Estimates for ideal, clean interfaces

Within surrogate r²SCAN+rVV10, TiGe2 (001) on top of MgB2 (10-11) is found to have a work of separation (WoS) of 2.42 J/m².

Within surrogate r²SCAN+rVV10, Pt (100) on top of Sn (100) is found to have a work of separation (WoS) of 3.7 J/m².

Within surrogate r²SCAN+rVV10, the Rh (001)–KCl (001) (rock salt type) interface (remark: this method failed a lab check: a work of adhesion's change between two substrates) is found to have an interfacial cleavage energy of 0.58 J/m².

Within surrogate r²SCAN+rVV10, the Ir (001)–WO2 (100) (tugarinovite type) interface (remark: this method has passed no lab check, and failed one on pairs that react) is found to have an interfacial cleavage energy of 2.47 J/m².

Within surrogate r²SCAN+rVV10, RuAl (111) on top of Pb (100) is found to have a work of separation (WoS) of 2.83 J/m².

Pm-3m VIr3(110) on Pm-3m FeRh(100) was studied in surrogate r²SCAN+rVV10, where its work of separation (WoS) equals 5.6 J/m².

Fm-3m Pt(100) on C2/c PrNbO4(22-1) was studied in surrogate r²SCAN+rVV10 (remark: this method failed a lab check: work of separation), where its work of separation (WoS) equals 1.5 J/m².

Within surrogate r²SCAN+rVV10, cubic CuI (110) on top of SrAs (10-10) is found to have a work of separation (WoS) of 0.82 J/m².